Estimated by a model fitted to DFT

Within ML-HSE06, the 1NN complex of Y substituting for Ga with the W_Ga substitutional defect in zinc-blende GaP (remark: shallow levels aren't counted) is found to have a charge transition level (+1/0) below the conduction band minimum of 0.77 eV.

Within ML-estimated HSE06, substitutional Zn on the Zr site in the first coordination shell of N substituting for O in Hf0.5Zr0.5O2 in hafnia's polar orthorhombic form, with Hf and Zr in alternate (001) planes (remark: shallow levels aren't counted) is found to have a E_C − ε(-1/-3) of 3.04 eV.

The Be_i-Hf_i pair in baddeleyite-type HfO2 was studied in surrogate HSE06 (remark: shallow levels aren't counted), where its CBM-referenced depth of ε(-1/-2) equals 0.22 eV.